These calculated values have been blurred a little, so none is exact.

Based on approximate DFT-HSE06, the acceptor level (0/-) above Ev for the phosphorus-titanium pair (P_S–Ti_Mo) in 2H-MoS₂ (remark: at or just beyond a band edge in HSE06) is estimated at about -0.1 eV.
If approximate DFT-HSE06 is used for the boron-vacancy pair (B_Si–V_C) in 4H-SiC, the resulting donor level (+/0) above Ev is about 1.7 eV.
Based on approximate DFT-HSE06, the transition level (2-/4-) above Ev for the germanium-silicon pair (Ge_La–Si_La) in hexagonal La₂O₃ (P3̄m1) (remark: some electrons of Ge_La–Si_La(-4) may be the host's own; Ge_La–Si_La(-4) may not be converged; the host may rearrange around Ge_La–Si_La(-4)) is estimated at 5.27 eV.
If you need the transition level (6+/4+) above Ev for N on O's site next to a vacancy of O in bixbyite In2O3 (Ia-3) (remark: the host may rearrange around N_O–v_O(+6); N_O–v_O(+6) may not be converged; the host may rearrange around N_O–v_O(+4)), approximate PBE0 gives about 0.43 eV.
The table lists the approximate DFT-r2SCAN triple acceptor level (2-/3-) above Ev for the fluorine-silicon pair (F_O–Si_Hf) in monoclinic HfZrO₄ (Pc, modeled as an ordered alloy) (remark: some electrons of F_O–Si_Hf(-2) may be the host's own; some electrons of F_O–Si_Hf(-3) may be the host's own) as about 4.30 eV.
Our approximate DFT-r2SCAN estimate of the acceptor level (0/-) above Ev for the beryllium-sulfur pair (Be_C–S_C) in cubic diamond (C) is 4.4 eV.
If approximate DFT-HSE06 is used for the indium-niobium pair (In_Sn–Nb_Sn) in cassiterite (SnO₂), the resulting donor level (+/0) above Ev is about 0.06 eV.
The value we adopt for the approximate DFT-HSE06 acceptor level (0/-) above Ev of the lanthanum-titanium pair (La_Hf–Ti_Hf) in tetragonal HfSiO₄ (I4₁/amd) is about 0.96 eV.
Using approximate DFT-HSE06, we find that the transition level (0/2-) above Ev for the calcium-germanium pair (Ca_Y–Ge_Y) in cubic Y₂O₃ is about 3.70 eV.
The transition level (2+/0) above Ev that approximate DFT-r2SCAN assigns to the zirconium-hydrogen pair (Zr_La–Hᵢ) in A-type La₂O₃ is about 2.47 eV.
